Crystal & Space group & Functional & Interband ε2 at 5 eV \\
\hline
LaMgGe & I4/mmm, No. 139 & ML-r2SCAN & 8.8 \\
TaMo3Te2O2S4 & P3m1, No. 156 & ML-r²SCAN+rVV10 & 11.0 \\
SrAl5Ga2 & Immm, No. 71 & ML-r2SCAN & 3.57 \\
Mg2Pt5Si & Pbam, No. 55 & ML-r2SCAN & 6.13 \\